Estimated by a model fitted to DFT

baddeleyite-type HfO2, Br incorporated on the O sublattice neighboring Si incorporated on the Hf sublattice | ML-estimated hybrid DFT (HSE06) | pair binding energy (positive = bound) for Fermi level in the middle of the gap: 1.6 eV